Learned estimates of DFT results for known or invented materials (not simulated directly):

We ran an ML model of the study of adsorption in HSE06+D4 (starting from r2SCAN's structures) on Pr2Si3O9 (0001) (#176) and found that its adsorption energy of H by HSE06+D4 is 0.75 eV. When a film of Rh (111) on corundum-type In2O3 (01−12) is calculated with ML-r2SCAN+rVV10 (remark: this method failed a lab check), the work of separation is 2.06 J/m².